Formula, Symmetry, System, Functional, Remark, Result
S dissolved in Al at 800 K, -, -, ML-r2SCAN meta-GGA, -, segregation free energy at grain boundaries (ΔF_seg) -1.03 eV
Y2WO6, P42/mnm, -, ML-DD-r2SCANH with spin-orbit coupling, -, predicted VBM–CBM gap 4.95 eV
ScHf2Te4, C2/m, (101) face, ML-RPBE, -, E_ads(H) from RPBE -0.18 eV
GaN with an amorphous Al0.9Be0.1O1.05N0.26 overlayer, -, -, ML-r2SCAN with hybrid band edges, a learned potential made the glass; this method failed a lab check, conduction band discontinuity (insulator relative to the semiconductor) 2.23 eV